Si3C (space group P-4m2), vacancy-mediated silicon self-diffusion, path: the easiest
functional: ML-r2SCAN on a learned potential's paths
migration barrier: 1.35 eV

Y2Mg3Zn2 (space group C2/m)
functional: ML-r2SCAN
predicted band gap: 0.00 eV

glassy aluminum-nickel-titanium-nitrogen (62 at.% Al, 18 at.% Ni, 7 at.% Ti and 13 at.% N)
functional: ML-r2SCAN
remark: a learned potential made the glass; the modulus is about 15% above a fully relaxed glass's
Young's modulus: 137 GPa

lanthanum disilicate (space group C2/m)
functional: ML-r2SCAN
remark: without LO-TO splitting
top optical phonon: 1038 cm⁻¹

Pt3TiAl4 (space group I4/mmm)
functional: ML-r2SCAN
predicted band gap: 0.00 eV

silver(I) tungstate (space group P-1), hydrogen at an interstitial site (H(i))
functional: ML-HSE06
remark: further charges may be stable
transition level above valence band (0/-1): 2.60 eV

GaPd5As2 (space group I4/mmm)
functional: ML-r2SCAN
energy of formation: -0.33 eV per atom

C9H8ClCoN3O3 (space group Cc)
functional: ML-r2SCAN+rVV10
mean electron mass: 10.1 electron masses

PbCoF4 (space group I4/mcm)
functional: ML-r2SCAN+U
mean electron mass: 1.44 electron masses

TaPd14S6 (space group P3m1), palladium–sulfur anti-site defect pair, charge: 0
functional: ML-r2SCAN
energy to exchange two nearby atoms: 1.90 eV

Ca2Mo3O8 (space group Cm), temp. 300 K
functional: ML-r2SCAN
isotopically pure lattice thermal conductivity: 9.2 W/(m K)

amorphous Si43Y26Al24B7 oxynitride with 56% N
functional: ML-r2SCAN with HSE06's shift
remark: a learned potential made the glass; this method failed a lab check
predicted Tauc gap: 4.39 eV

BaCuZn2Si (space group Imm2)
functional: ML-r2SCAN
plasma frequency: 4.34 eV

CdGa2SeS3 (space group Imm2), (0 1 0) facet
functional: ML-r2SCAN
surface energy: 0.48 J/m²

BaSn2Ti2O7 (space group R32)
functional: ML-r2SCAN
mean electron mass: 1.44 electron masses

Ba2La6Bi7Pt2Rh8 (space group Immm), neutral missing lanthanum atom (v(La)), in the lanthanum-rich limit
functional: ML-r2SCAN
defect formation energy: 4.13 eV

La3Sc2Zn2Sn2 (space group P1), (0 2 1) facet
functional: ML-r2SCAN+rVV10
surface energy: 1.17 J/m²

ZnAl10O16 (space group R3m), Mg on Al's site
functional: ML-r2SCAN with HSE06 band edges
remark: further charges may be stable
transition level above valence band (0/-1): 1.38 eV

Ca3Pt8Hg (space group R3m), (0001) facet
functional: ML-r2SCAN
work function: 3.73 eV

a-Hf0.8Be0.2O1.54N0.17/single-layer MoTe2 stack
functional: ML-r2SCAN with hybrid band edges
remark: a learned potential made the glass; this method failed a lab check
electron barrier: 1.82 eV

KTaO3/SrHfO3 on Ba0.5Ca0.5SnO3(001)
functional: an ML model of a dielectric-dependent hybrid with spin–orbit coupling
remark: this method failed a lab check
electron barrier from the first layer into the second: 2.38 eV

Si(111) with an Au3Cu overlayer, with Pt segregated at the interface
functional: ML-r2SCAN with HSE06 band edges
remark: this method failed a lab check
electron barrier: 0.72 eV

Ba2AlGe3 (space group Pmm2), (1 0 0) facet
functional: ML-LDA
work function: 3.37 eV

interface between Pb3Ta and a-HfO2
functional: ML-r2SCAN
remark: a learned potential made the glass
unrelaxed work of separation: 0.33 J/m²

RhPS4 bilayer
functional: ML-r2SCAN+rVV10
remark: this method failed a lab check
work of separation: 0.267 J/m²

Fm-3m SrF2(111) on R-3m B6As(0001)
functional: ML-r2SCAN+rVV10 with HSE06 band edges
valence offset (film less substrate): -4.51 eV

Mo2Se5 (space group P3), (01-13) facet
functional: ML-r2SCAN+rVV10
surface energy: 0.56 J/m²

glassy Hf20.5La14.9Zr1.9O53.9N8.8
functional: ML-r2SCAN with HSE06's shift
remark: a learned potential made the glass; this method failed a lab check
predicted Tauc gap: 3.99 eV

orthorhombic TlAgTe(001) on a tetragonal Ag2BaGeS4(100) substrate
functional: ML-r2SCAN+rVV10 with HSE06 band edges
valence offset (film less substrate): 0.31 eV

In0.25Al0.75N/Al0.375Ga0.625N, pseudomorphic on In0.125Al0.875N(10−10)
functional: ML-HSE06 with spin–orbit coupling
remark: this method failed a lab check
electron barrier from the first layer into the second: 0.40 eV

In0.375Al0.0625Ga0.5625As0.25P0.75/Al0.75Ga0.25As0.75Sb0.25, pseudomorphic on Si0.53125Ge0.46875(001)
functional: ML-HSE06 with spin–orbit coupling
remark: this method failed a lab check
hole barrier from the first layer into the second: -0.40 eV

MnFeRh4Se8 (space group P4/nmm)
functional: ML-r2SCAN+rVV10
energy of formation: -0.49 eV per atom